Calculated results with some random noise added

We ran approximate hybrid DFT (HSE06) on a pair made of aluminum replacing silicon and a silicon-on-carbon antisite defect (Al_Si–Si_C) in 4H-carborundum and found that its E_b (neutral defects, positive means attraction) is 0.72 eV.
We ran approximate hybrid DFT (HSE06) on a pair made of cadmium replacing gallium and fluorine replacing nitrogen (Cd_Ga–F_N) in gallium mononitride and found that its E_b (neutral defects, positive means attraction) is 3.7 eV.
When a pair made of nitrogen replacing oxygen and nitrogen replacing oxygen (N_O–N_O) in beta-gallium sesquioxide in C2/m is calculated with approximate hybrid DFT (HSE06), the E_b ((N_O-N_O)³⁺ formed from N_O⁺ + N_O²⁺, positive means attraction) is 2.97 eV.
We ran approximate hybrid DFT (HSE06) on a pair made of a boron substitutional and nickel in an interstitial position (B_Si–Ni_i) in elemental silicon and found that its E_b ((B_Si-Ni_i)⁰ formed from B_Si⁻ + Ni_i⁰ + h⁺, positive means attraction) is 0.66 eV.
When a pair made of carbon replacing oxygen and fluorine replacing oxygen (C_O–F_O) in m-zirconium(IV) oxide is calculated with approximate hybrid DFT (HSE06) (remark: C_O–F_O(+7) may not be converged; C_O(+6) may not be converged), the E_b ((C_O-F_O)⁷⁺ formed from C_O⁶⁺ + F_O⁺, positive means attraction) is -1.17 eV.
We ran approximate hybrid DFT (HSE06) on N on O's site next to a vacancy of Al in alpha-Al2O3 in R-3c (remark: N_O–v_Al(-4) may not be converged; N_O–v_Al can rearrange into a lower defect; v_Al can rearrange into a lower defect) and found that its E_b ((N_O-V_Al)⁴⁻ formed from N_O⁻ + V_Al³⁻, positive means attraction) is -1.46 eV.
When a pair made of sulfur replacing oxygen and a silicon monovacancy (S_O–V_Si) in low quartz (silicon(IV) oxide) is calculated with approximate hybrid DFT (HSE06), the E_b (neutral defects, positive means attraction) is 6.73 eV.
We ran approximate hybrid DFT (HSE06) on F on O's site next to In on Hf's site in monoclinic HfO2 in P21/c and found that its E_b ((F_O-In_Hf)²⁻ formed from F_O⁻ + In_Hf⁻, positive means attraction) is 1.2 eV.